ML-r2SCAN+rVV10 predicts that amorphous Sn51Ge22Ti17Zr10 oxide (remark: a learned potential made the glass) has a Young's modulus of 113 GPa. ML-r2SCAN+rVV10 predicts that amorphous Zr71Hf15N14 oxide (remark: a learned potential made the glass) has a Young's modulus of 136 GPa. ML-r2SCAN+rVV10 predicts that a-La₂O₃-BaO-Nb₂O₅ (molar ratio 55.9:42.5:1.6) (remark: a learned potential made the glass) has a Young's modulus of 59 GPa. ML-r²SCAN gives amorphous Zr70B20Si10 (remark: a learned potential made the glass; the modulus is about 15% above a fully relaxed glass's) a Young's modulus of 107 GPa. ML-r2SCAN+rVV10 gives a-Sb₃₁As₂₈Te₂₅Sn₁₆ (remark: a learned potential made the glass) a Young's modulus of 30.0 GPa. ML-r2SCAN+rVV10 predicts that a-Nb₂O₅-TiO₂-La₂O₃ (molar ratio 37:42.5:20.5) (remark: a learned potential made the glass) has a Young's modulus of 85 GPa. ML-r2SCAN+rVV10 gives a-Se₅₉Te₃₁Ta₁₀ (remark: a learned potential made the glass) a Young's modulus of 18.3 GPa. ML-r2SCAN+rVV10 gives a-Al₀.₅₁Hf₀.₄₉O₁.₁₂N₀.₄₂ (remark: a learned potential made the glass) a Young's modulus of 165 GPa. ML-r2SCAN+rVV10 predicts that amorphous Ti20Sb18As13Se49 (remark: a learned potential made the glass) has a Young's modulus of 31.1 GPa. ML-r2SCAN+rVV10 gives a-Si₀.₃₇N₀.₁₈H₀.₄₅ (2.329 g/cm3) (remark: a learned potential made the glass) a Young's modulus of 106 GPa. ML-r2SCAN+rVV10 gives amorphous Hf63Nb24Mo13 oxide (remark: a learned potential made the glass) a Young's modulus of 112 GPa. ML-r2SCAN+rVV10 gives a-HfO₂-SiO₂-Ta₂O₅ (molar ratio 80:14.7:5.3) (remark: a learned potential made the glass) a Young's modulus of 130 GPa. ML-r2SCAN+rVV10 gives a-Nb₂O₅-HfO₂-P₂O₅-Y₂O₃ (molar ratio 28.7:36.1:18:17.2) (remark: a learned potential made the glass) a Young's modulus of 83 GPa. ML-r2SCAN+rVV10 predicts that amorphous Si66Al20Zr8B6 oxynitride with 80% N (remark: a learned potential made the glass) has a Young's modulus of 207 GPa. ML-r2SCAN+rVV10 gives a-SrO-La₂O₃-Ta₂O₅ (molar ratio 66.7:16.7:16.7) (remark: a learned potential made the glass) a Young's modulus of 66 GPa. ML-r2SCAN+rVV10 predicts that a-In₇₁Se₂₉ (remark: a learned potential made the glass) has a Young's modulus of 37.9 GPa. ML-r2SCAN+rVV10 gives a-WO₃-SiO₂ (molar ratio 86:14) (remark: a learned potential made the glass) a Young's modulus of 39.5 GPa. ML-r2SCAN+rVV10 predicts that a-TeO₂-SiO₂-Ta₂O₅ (molar ratio 54.7:40:5.3) (remark: a learned potential made the glass) has a Young's modulus of 56 GPa. ML-r²SCAN gives Co₆₂Ge₂₇Ta₆Hf₅ metallic glass (remark: a learned potential made the glass; the modulus is about 15% above a fully relaxed glass's) a Young's modulus of 142 GPa. ML-r2SCAN+rVV10 predicts that amorphous Bi39La26Ti20Si15 oxide (remark: a learned potential made the glass) has a Young's modulus of 65 GPa. ML-r²SCAN predicts that Fe₇₅Zr₁₄Mo₁₁ metallic glass (remark: a learned potential made the glass; the modulus is about 15% above a fully relaxed glass's) has a Young's modulus of 126 GPa. ML-r2SCAN+rVV10 gives a-Se₇₈P₂₂ (remark: a learned potential made the glass) a Young's modulus of 13.4 GPa. ML-r2SCAN+rVV10 gives a-La₀.₅₉Hf₀.₃₃Ti₀.₀₈O₁.₃N₀.₂₇ (remark: a learned potential made the glass) a Young's modulus of 96 GPa. ML-r2SCAN+rVV10 gives a-Si₀.₅₂Ca₀.₃₈Mg₀.₁ON₀.₃₅ (remark: a learned potential made the glass) a Young's modulus of 98 GPa.